# Predictions of a model fitted to DFT (not calculations)

ZnS (001) covered by Ni3Ge by ML-r²SCAN with HSE06 band edges (remark: this method failed a lab check) => Schottky barrier Φ_n 1.37 eV
GaAs (001) covered by VIr3 by ML-r²SCAN with HSE06 band edges (remark: this method failed a lab check) => Schottky barrier Φ_n 0.63 eV
O-terminated diamond (111) covered by Mo3Os by ML-r²SCAN with HSE06 band edges (remark: this method failed a lab check) => Schottky barrier Φ_n 3.46 eV
CdZnTe2 (110) covered by LaH2 by ML-r²SCAN with HSE06 band edges (remark: this method failed a lab check) => Schottky barrier Φ_n 0.11 eV